Estimates, from a fitted model

# ML-estimated bulk modulus B [gigapascals]; ML-estimated formation enthalpy per atom [eV/atom]
V2SiC = 211 -0.56
OsK2I4O2 = 15.0 -1.05
Ga2Zn2Se5 = 48.7 -0.79
La2CrHO4 = 106 -2.84
AlRb3H6 = 16.8 -0.31
Ni5Ca = 131 -0.14
Si0.94Sb0.06Te2 = 17.8 -0.15
Fe3NiEu = 91 -0.06
InCr4NaO8 = 179 -2.28
Bi1.3N0.7 = 54 0.35
ZnBa2SeO6 (R-3m) = 108 -2.18
AlHf2S = 139 -1.02
FeHIrO4 = 158 -1.22
ZnEr2S4 = 74 -1.96
TiTeO4 (P21/c) = 69 -2.20
Ba0.12Ga1.98Mn2.187Si3Fe0.47Co0.243O12 = 163 -2.60
NaGdSi2S6 = 37.4 -1.36
K4Ga6Ge3Mo2O20 = 75 -2.14
Ga6Sb = 52 -0.05
Nb6As = 190 -0.26
Zn3Cr6P2Pb3S20 = 48.6 -0.74
Ce0.49Sn3Pt0.51 = 73 -0.52
KPSi2S6 = 19.9 -0.82
CsLiSb2S3O13 = 25.8 -1.70
Tm0.23Y1.77O3 = 148 -3.94
B2Te3 = 23.2 0.06
NdFeAsO0.86F0.14 = 97 -1.94
CuNa2I4 = 13.4 -0.96
TlGaTi6Er6Se23 = 52 -1.49
WFe8Hf3 = 193 -0.21
CsCl2 = 10.3 -1.56
Cu4YAs3O13 = 79 -1.59